Approximate values from a learned model for materials that may not exist

Q: What does ML-r²SCAN+U+rVV10 give for LaGaCoO4 (C2/m)?
A: The formation enthalpy is -2.48 eV/atom.

Q: What does ML-DFT-r2SCAN give for Nb4Si (Cmmm)?
A: The formation enthalpy is -0.28 eV/atom.